Approximate values from a learned model for possibly hypothetical materials (not first-principles results):

When In9Pd4Mg11 in Imm2 is calculated with ML-r²SCAN, the formation energy is -0.34 eV/atom.
We ran ML-HSE on Ba5H4S2 in R-3m and found that its predicted VBM–CBM gap is 0.00 eV.
When Ca2ReO4 in Fm-3m is calculated with ML-r²SCAN, the formation energy is -2.52 eV/atom.
When Ti4ZnCuN3 in Cm is calculated with ML-r²SCAN, the predicted VBM–CBM gap is 0.00 eV.